Formula  System  Method  Remark  Result
Au  P in dilute solid solution  ML-DFT-r2SCAN  -  solution energy relative to the elemental solute 1.44 eV
Pnna BiNbO₄ (100) covered by I4/mmm MoSi₂ (110)  -  ML-r²SCAN+rVV10  this method failed a lab check  work of separation W_sep 1.42 J/m²